| formula | symmetry | functional | electron-phonon resistivity at 300 K [μΩ·cm] |
|---|---|---|---|
| Ba8Rh2Pd intermetallic | Cmcm, no. 63 | ML-DFT (r2SCAN) | 82 |
| Pt2Pd3 intermetallic | P-3m1, no. 164 | ML-DFT (r2SCAN) | 12 |